Machine-learning estimates, not calculations

Al(111) on NbO(110) (niobium monoxide structure) was studied in surrogate r2SCAN+rVV10 (remark: this method has passed no lab check, and failed one on pairs that react), where its work of separation equals 2.93 J/m².
monoclinic CaGa4O7(20-1) on orthorhombic BiF3(100) was studied in surrogate r2SCAN+rVV10, where its work of separation equals 1.5 J/m².
tetragonal PaAs2(001) on cubic YSe(100) was studied in surrogate r2SCAN+rVV10, where its work of separation equals 1.62 J/m².
Within surrogate r2SCAN+rVV10, hexagonal Ru(0001) on cubic Li3Sb(100) (remark: this method failed a lab check: work of separation) is found to have a work of separation of 2.15 J/m².